compound & symmetry & functional & remark & result \\
\hline
NaTaO$_3$–KNbO$_3$ heterointerface (substrate: SrSn$_{0.25}$Ti$_{0.75}$O$_3$(001)) & - & an ML model of a dielectric-dependent hybrid with spin–orbit coupling & this method failed a lab check & VBO (NaTaO$_3$ relative to KNbO$_3$) -0.3 eV \\
K$_2$BaAlAuCl$_8$ & C2 & ML-r2SCAN+rVV10 & - & effective mass of electrons 0.9 m_e \\
Cd3Fe9O16 & Pm & ML-HSE06 & - & high-frequency dielectric constant ε$_∞$ 5.6 \\
amorphous Co86B12Zr2 & - & ML-r2SCAN & a learned potential made the glass & per-atom formation energy 0.1 eV atom⁻¹ \\